Approximate values from a learned model for real and hypothetical materials:

* Gd3ONS2(20-1) surface (C2/m): ML-DFT (r2SCAN) VBM depth below vacuum 5.2 eV
* CsLi2AlS3 (Pm): ML-HSE06+D3 E_f -1.5 eV atom⁻¹
* BiRhS (bismuth rhodium sulfide) (P213): ML-hybrid DFT (HSE06) predicted band gap 1.0 eV
* KBr (110)–Pd (111) interface: ML-r2SCAN+rVV10 with HSE06 band edges Schottky barrier to the conduction band 2.5 eV
* interface between BTmO3 and ML WS2: ML-r2SCAN with hybrid band edges (remark: a learned potential made the glass; this method failed a lab check; 4f levels left out) conduction band step from WS2 to BTmO3 2.8 eV
* RuZn3 on AlN(0001): ML-r2SCAN with HSE06 band edges (remark: this method failed a lab check) Schottky barrier to the conduction band 2.7 eV
* LaTi2Ge2 (lanthanum titanium germanide) (I4/mmm): ML-DFT (r2SCAN) free-carrier plasma frequency 2.3 eV
* Sr7GeP6 (Ibam): ML-r2SCAN+rVV10 effective mass of electrons 0.7 m_0
* CaLaNi8C2 (calcium lanthanum nickel carbide) (P6/mmm): ML-DFT (r2SCAN) E_f -0.2 eV atom⁻¹
* Ti7Re2C6 (titanium rhenium carbide) (P63mc): ML-DFT (r2SCAN) shear modulus of elasticity 156 GPa
* ZrTi2VO (P4/mmm): ML-DFT (r2SCAN) predicted band gap 0.0 eV
* melt-quenched amorphous lanthanum hafnium aluminum oxynitride (Hf/(La+Hf+Al) = 0.33, Al/(La+Hf+Al) = 0.24, N/(N+O) = 0.42): ML-r2SCAN with HSE06's shift (remark: a learned potential made the glass; this method failed a lab check) predicted Tauc gap 3.4 eV